Estimated by a model fitted to DFT

We ran ML-predicted r2SCAN+rVV10 on Pm-3n Mo3Ge(100) on Pcca BiGaO3(100) (remark: this method failed a lab check: work of separation) and found that its work of separation is 2.3 J/m².
We ran ML-predicted r2SCAN+rVV10 on V3Sb(110) [Pm-3n] grown on ZnO(10-10) [P63mc] (remark: this method failed a lab check: work of separation) and found that its work of separation is 3.39 J/m².